Surrogate-model predictions

- θ-Al2O3, Bi interstitial with charge +1: estimated r2SCAN migration barrier 0.61 eV